Estimated by a model fitted to DFT

cubic ZrRu (111) on top of orthorhombic NiB (111)
functional: ML-predicted r²SCAN+rVV10
work of separation: 4.29 J/m²

tetragonal NbGa3 (001) on top of rhombohedral Sb (0001)
functional: ML-predicted r²SCAN+rVV10
work of separation: 1.22 J/m²

tetragonal Ta2B (101) on top of rhombohedral As (0001)
functional: ML-predicted r²SCAN+rVV10
work of separation: 2.71 J/m²

hexagonal Nb2AlC (0001) on top of cubic TbNiSb (100)
functional: ML-predicted r²SCAN+rVV10
remark: this method failed a lab check: work of separation
work of separation: 3.22 J/m²

orthorhombic Sc2S3 (001) on top of cubic Si (100)
functional: ML-predicted r²SCAN+rVV10
work of separation: 0.89 J/m²

cubic BaSnO3 (100) on top of cubic Mg3NF3 (100)
functional: ML-predicted r²SCAN+rVV10
work of separation: 3.3 J/m²

tetragonal AgGaS2 (101) on top of cubic KH (110)
functional: ML-predicted r²SCAN+rVV10
work of separation: 0.83 J/m²

cubic BN (110) on top of orthorhombic AlGaN2 (100) [wurtzite (11-20)]
functional: ML-predicted r²SCAN+rVV10
work of separation: 1.42 J/m²

TiN (001)/TiSi2 (010) (C54 structure) interface
functional: ML-predicted r²SCAN+rVV10
remark: this method has passed no lab check, and failed one on pairs that react
work of separation: 1.6 J/m²

Ag (111)/Mg-terminated KMgF3 (001) (cubic perovskite structure) interface
functional: ML-predicted r²SCAN+rVV10
remark: this method failed a lab check: a work of adhesion's change between two substrates
work of separation: 0.45 J/m²

orthorhombic CsS (011) on top of rhombohedral InF3 (01-12)
functional: ML-predicted r²SCAN+rVV10
work of separation: 0.57 J/m²

TaN (10-10) [P-6m2] on top of rhombohedral InSe (0001)
functional: ML-predicted r²SCAN+rVV10
remark: this method failed a lab check: work of separation
work of separation: 0.32 J/m²